Neither calculated nor measured, every value below is a machine-learned model's estimate of what the named method would find. Some random noise has been added.

With exchange and correlation described by estimated r2SCAN, the interface segregation energy (lowest-energy interface site minus semiconductor bulk site) for Se substituting for Si at the Si(111) face beneath a layer of HfRh3 (relaxed from COD 1537856) (remark: an idealized interface) is -1.39 eV.
The estimated r2SCAN result for the segregation energy (energy change on moving the dopant from inside the semiconductor to its most stable interface site) of Ta at an interstitial site at the plane of contact between ZrMo2 and Si(111) (remark: an idealized interface) is -2.3 eV.
The table lists the estimated r2SCAN solute segregation energy (energy with the dopant at its preferred interface site less that with it in the semiconductor) for one Cu atom in an interstitial position at the interface of Si3Ge(001) with an overlayer of amorphous Y2Zr2O7 (remark: an idealized interface; a learned potential made the glass) as -0.16 eV.
Method: estimated r2SCAN; property: interfacial segregation energy (energy at the preferred interface site, taking the semiconductor interior as zero); structure: W at an interstitial site at the interface between Zr3Si2 (U3Si2 type) and Ge(110) (remark: an idealized interface); value: about -2.5 eV.
The table lists the estimated r2SCAN interfacial segregation energy for Se at a site normally held by Si at the interface between NiGe and SiGe(110) (remark: an idealized interface) as -2.03 eV.
If estimated r2SCAN is used for Ru at an interstitial site at the junction of PdSi (MnP type) and SiGe(110) (remark: an idealized interface), the resulting segregation energy (final minus initial energy as the dopant leaves the semiconductor interior for the best interface site) is -1.6 eV.
The value we adopt for the estimated r2SCAN segregation energy (energy change on moving the dopant from inside the semiconductor to its most stable interface site) of a single F interstitial at the plane of contact between Hf2Cu (relaxed from COD 1524980) and Si(110) (remark: an idealized interface) is about -1.7 eV.
The estimated r2SCAN value of the segregation energy (best interface site versus semiconductor bulk, negative values favour pile-up) for an interstitial vanadium atom where Pt2Si meets Si(110) (remark: an idealized interface) is about -1.3 eV.
According to estimated r2SCAN, the interface segregation energy (lowest-energy interface site minus semiconductor bulk site) for Na at an interstitial site placed at the Pd2B-on-Si(001) interface (remark: an idealized interface) equals about -2.2 eV.
With the estimated r2SCAN functional, the energy of segregation (dopant at the optimal interface site minus dopant in the semiconductor) for substitutional N on the Si site at the junction of Er and Si(001) (remark: an idealized interface) works out to -3.46 eV.
The table lists the estimated r2SCAN interfacial segregation energy (energy at the preferred interface site, taking the semiconductor interior as zero) for a single W interstitial at the plane of contact between TiIr and Si(110) (remark: an idealized interface) as -2.6 eV.
We report the estimated r2SCAN interfacial dopant segregation energy for an interface between HfSi and SiGe(001) containing substitutional Sn (remark: an idealized interface) as -0.21 eV.
